ML-DFT (r2SCAN) gives Ca$_{2}$Mg$_{2}$ZnCu$_{2}$Sb [P4/m] an interband ε$_{2}$ averaged over 800–2500 nm of 34.0.
ML-DFT (r2SCAN) gives ordered Zr$_{2}$Ge$_{0.5}$Si$_{0.5}$C [P$\bar{6}$m2] an interband ε$_{2}$ averaged over 800–2500 nm of 24.0.
ML-DFT (r2SCAN) gives lithium chromium protactinium nitride (Li$_{2}$Cr$_{3}$PaN$_{6}$) [C2/m] an interband ε$_{2}$ averaged over 800–2500 nm of 7.8.
ML-DFT (r2SCAN) gives MgPtGa$_{4}$ intermetallic [Cmcm] an interband ε$_{2}$ averaged over 800–2500 nm of 52.9.